In place of calculations or measurements, all entries below give a machine-learned model's estimate of what the named method would yield. Some random noise has been added.

In the case of C at the Si position complexed with Ru at an interstitial site in zinc blende SiGe (modeled as an ordered alloy), the pair binding energy (positive means attraction) for neutral defects from ML-predicted HSE06 is -0.23 eV.
The predicted binding energy of the complex for neutral pair from neutral constituents (positive = bound) for a substitutional W dopant next to the Zn interstitial (W_Si–Zn_i) in elemental silicon, using ML-predicted HSE06, is about 1.8 eV.
At the ML-predicted HSE06 level, the binding energy of the complex (neutral defects, energy released on pairing) for the Zn_{Ge}–Br_{Si} complex in zincblende SiGe (ordered mixed crystal) is about 2.0 eV.
With ML-predicted HSE06, the E_b (> 0 is attractive) for neutral defects for an oxygen–palladium defect pair (O_Ge–Pd_i) in Ge is 1.72 eV.
